ML estimates (not first-principles results).

Formula & Symmetry & Case & Method & Result \\
\hline
Ni₂TiGe & Fm3̄m & (111) facet & ML-RPBE & RPBE-calculated hydrogen adsorption energy ΔE_H* -0.46 eV \\
MgS₂ & Pa3̄ & (100) facet & an ML model of the study of adsorption in HSE06+D4 (starting from r2SCAN's structures) & adsorption energy of sulfur from HSE06 with the D4 dispersion correction 0.73 eV \\
Co3AlSi & R-3m & (10-11) surface & ML-r2SCAN & E_ads(N) from r2SCAN -0.45 eV \\
C15H12N2O6 & P-1 & (100) surface & ML-RPBE & E_ads of NH₂ (RPBE) 0.90 eV \\
GeHg7O16 & P2/m & (201) surface & an ML model of the study of adsorption in HSE06+D4 (starting from r2SCAN's structures) & adsorption energy E_ads of NH₃ calculated using HSE06 with the D4 dispersion correction -1.39 eV \\
ordered Al₀.₈Ga₀.₂F₃ & R3̄c & (112̄0) facet & an ML model of the study of adsorption in HSE06 (starting from r2SCAN's structures) & ΔE_ads(CO) at the HSE06 level -0.58 eV \\
In2GaTe4 & R-3m & (01-15) surface & ML-RPBE & E_ads of OOH (RPBE) 3.69 eV \\
La & P63/mmc & (0001) surface & ML-RPBE & RPBE-calculated nitrogen adsorption energy ΔE_N* -2.13 eV \\
BiRuS & Pbca & (100) surface & ML-r2SCAN & E_ads(H) from r2SCAN -0.39 eV \\
TiV₃C₄ & Pm3̄m & (100) facet & an ML model of the study of adsorption in HSE06 (starting from r2SCAN's structures) & HSE06 ΔE_ads(N) 0.19 eV \\
Mn₂OF₂ & C2/m & (110) facet & ML-RPBE & RPBE-calculated hydrogen adsorption energy ΔE_H* 0.67 eV \\
MgScIn₆Si₃Ge₂ & P6̄2m & (101̄0) facet & ML-RPBE & E_ads of COOH (RPBE) -0.65 eV \\
Sr₇Ta₆W₂O₂₅ & C2/m & (103̄) facet & ML-RPBE & RPBE-calculated hydrogen adsorption energy ΔE_H* -0.67 eV \\
TiNb₄C₄ & I4/m & (001) facet & an ML model of the study of adsorption in HSE06 (starting from r2SCAN's structures) & HSE06 ΔE_ads(H) -0.86 eV \\
TiZn₄ & Imma & (101) facet & ML-RPBE & RPBE-calculated nitrogen adsorption energy ΔE_N* -1.04 eV \\
Gd₂Co₆B & Fm3̄m & (111) facet & ML-RPBE & RPBE-calculated oxygen adsorption energy ΔE_O* -1.32 eV \\